formula; space group; case; theory; remark; result
(001) ZrSSe surface; P4/nmm; -; ML-r2SCAN+rVV10; -; ionization potential 6.08 eV
Ag2Mn2GeO6; R3; -; ML-r2SCAN+U; -; electron effective mass 1.72 m_e
BaSrHf2S6; I4mm; -; ML-r²SCAN; -; formation energy -2.09 eV/atom
CdGeSbP; Cc; Sb vacancy; ML-r2SCAN with HSE06 band edges; further charges may be stable; transition level above valence band (0/-1) 0.16 eV